Formula & Functional & Remark & Formation energy [eV atom⁻¹] \\
\hline
glassy (Al$_{2}$O$_{3}$)$_{0.526}$(SiO$_{2}$)$_{0.246}$(P$_{2}$O$_{5}$)$_{0.123}$(B$_{2}$O$_{3}$)$_{0.105}$ & ML-r2SCAN+rVV10 & a learned potential made the glass & -3.0 \\
glassy (Al$_{2}$O$_{3}$)$_{0.299}$(TiO$_{2}$)$_{0.429}$(HfO$_{2}$)$_{0.273}$ & ML-r2SCAN+rVV10 & a learned potential made the glass & -3.4 \\
amorphous Nb69Hf19Zn12 oxide & ML-r2SCAN+rVV10 & a learned potential made the glass & -2.9 \\
glassy In$_{35}$Sn$_{30}$Ge$_{30}$S$_{5}$ & ML-r2SCAN+rVV10 & a learned potential made the glass & 0.1 \\
glassy Si$_{4}$Sb$_{26}$Se$_{70}$ & ML-r2SCAN+rVV10 & a learned potential made the glass & -0.1 \\
glassy Ge$_{16}$Si$_{17}$Sb$_{4}$Se$_{63}$ & ML-r2SCAN+rVV10 & a learned potential made the glass & -0.3 \\
glassy (In$_{2}$O$_{3}$)$_{0.571}$(Al$_{2}$O$_{3}$)$_{0.214}$(ZrO$_{2}$)$_{0.214}$ & ML-r2SCAN+rVV10 & a learned potential made the glass & -2.4 \\
amorphous Ge28S49Ta23 & ML-r2SCAN+rVV10 & a learned potential made the glass & -0.5 \\